YZn(ON)4 (P-43m, no. 215) has a room-temperature ML-estimated lattice constant a of 7.43 Å.